Surrogate-model predictions

monoclinic HfO2, nearest-neighbour pair of Be at a site normally held by Hf and W at a site normally held by Hf by surrogate HSE06 (remark: shallow levels aren't counted) => thermodynamic 0/-1 level above the valence band 3.41 eV